Rough figures, taken from calculations and perturbed at random

crystal	system	functional	remark	+4/+3 ionization level above the VBM [eV]
monoclinic HfO2	Nb occupying one Hf site and one N atom in place of a host O atom on neighbouring sites	approximate HSE06	the host may rearrange around N_O–Nb_Hf(+4)	0.89